Predictions of a model fitted to DFT for known or invented materials.

GaSb–a-Si₀.₉Al₀.₁O₁.₉₅ interface by ML-r2SCAN with hybrid band edges (remark: a learned potential made the glass; this method failed a lab check) → conduction band offset (Si₀.₉Al₀.₁O₁.₉₅ relative to GaSb) 3.86 eV
LiScTi₂O₆ (R3, #146), neutral O vacancy (V_O), O-rich regime by ML-r2SCAN → formation energy 6.21 eV
TiPd₅Ge(112) surface (P4/mmm, #123) by ML-RPBE → ΔE_CO* (RPBE) -1.15 eV
V₂Pd₈In (C2/m, #12) by ML-r2SCAN → ω_p 2.37 eV
Sr₁₆TiBi₃O₂₈ (P2₁, #4) by ML-r2SCAN+rVV10 → B_0 90 GPa
RaLa2CuO5 (P4/mbm) by ML-r2SCAN → r2SCAN electronic dielectric constant 5.02
Dy₂CdS₄ (Pnma, #62), Li replacing Cd (Li_Cd), growth conditions giving the lowest defect formation energy by ML-r2SCAN with HSE06 band edges (remark: further charges may be stable) → defect formation energy with E_F halfway between the VBM and CBM -0.05 eV
Y3Ni2Cu2P4 (P-3m1) by ML-r2SCAN → formation energy per atom -1.17 eV per atom
Co/Si(111) interface, with Y segregation by ML-r2SCAN with HSE06 band edges (remark: this method failed a lab check) → n-type barrier height 0.41 eV
Ba₂MnO₃(100) surface (P1̄, #2) by ML-r2SCAN → VBM depth below vacuum 2.06 eV
Pd₄SiBe(310) surface (I4̄, #82) by ML-r2SCAN → sulfur adsorption energy calculated with the r²SCAN functional -1.56 eV
SrRh4Bi12 (Im-3), Rh and Bi on each other's sites, charge: 0 by ML-r2SCAN → E_f (close antisite pair) 3.27 eV